These calculated values have been blurred a little, so none is exact.

Within approximate HSE06, the binding energy E$_{b}$ (neutral defects, energy cost of separating the pair) for a nearest-neighbor Li$_{\mathrm{i}}$–In$_{\mathrm{Ge}}$ pair in diamond-cubic germanium (Fd-3m, cubic) comes to 1.74 eV.
At the approximate HSE06 level, the binding energy E$_{b}$ (neutral defects, energy cost of separating the pair) for a nearest-neighbor Al$_{\mathrm{C}}$–Al$_{\mathrm{C}}$ pair in cubic diamond (carbon) is 3.49 eV.
System: a nearest-neighbor S$_{\mathrm{Si}}$–S$_{\mathrm{Si}}$ pair in c-silicon; functional: approximate HSE06; binding energy E$_{b}$ (neutral defects, energy cost of separating the pair): 2.1 eV.
With exchange and correlation described by approximate HSE06, the binding energy E$_{b}$ (neutral defects, energy cost of separating the pair) for a nearest-neighbor Sc$_{\mathrm{Mg}}$–Na$_{\mathrm{Mg}}$ pair in rock salt magnesium oxide is 6.35 eV.
The approximate HSE06 functional places the binding energy E$_{b}$ (neutral defects, energy cost of separating the pair) for a nearest-neighbor P$_{\mathrm{Si}}$–C$_{\mathrm{Si}}$ pair in 3C-silicon carbide (F-43m, cubic) at about 0.2 eV.
According to approximate HSE06, the binding energy E$_{b}$ (neutral defects, energy cost of separating the pair) for a nearest-neighbor O$_{\mathrm{i}}$–F$_{\mathrm{O}}$ pair in bixbyite yttrium oxide (remark: the host may rearrange around F_O–O_i(0)) equals 3.14 eV.
With approximate HSE06, the binding energy E$_{b}$ (neutral defects, energy cost of separating the pair) for Sn on In's site next to interstitial O in InGaZnO4 (P2/m, an ordered alloy) is about -0.4 eV.
Modelling a nearest-neighbor Co$_{\mathrm{i}}$–Sn$_{\mathrm{Si}}$ pair in diamond cubic silicon (Fd-3m, cubic) with approximate HSE06, one finds that the binding energy E$_{b}$ (neutral defects, energy cost of separating the pair) is about -0.19 eV.
The binding energy E$_{b}$ (neutral defects, energy cost of separating the pair) for Al on Ge's site next to Si on Ge's site in diamond-cubic Ge (Fd-3m), according to approximate HSE06, is 0.0 eV.
Result for a nearest-neighbor N$_{\mathrm{Ge}}$–Ga$_{\mathrm{Ge}}$ pair in α-germanium, approximate HSE06 level, binding energy E$_{b}$ (neutral defects, energy cost of separating the pair): about 1.22 eV.
Evaluating the binding energy E$_{b}$ (neutral defects, energy cost of separating the pair) for a nearest-neighbor O$_{\mathrm{i}}$–O$_{\mathrm{i}}$ pair in monoclinic hafnium oxide (P2$_{1}$/c, monoclinic) (remark: O_i–O_i(0) is lower with its parts further apart) with approximate HSE06 gives about 0.3 eV.
Going by approximate HSE06, the binding energy E$_{b}$ (neutral defects, energy cost of separating the pair) for a nearest-neighbor Al$_{\mathrm{Zr}}$–Al$_{\mathrm{Hf}}$ pair in ordered Hf$_{0.5}$Zr$_{0.5}$O$_{2}$ (Pc, monoclinic, ordered alloy) (remark: the host may rearrange around Al_Hf–Al_Zr(0)) should be 1.0 eV.
